Machine-learning estimates, not calculations

Crystal; Symmetry; System; Method; Migration barrier [eV]
corundum Al2O3; R-3c, No. 167; migration of the Cr interstitial, q=+2; surrogate r2SCAN; 3.8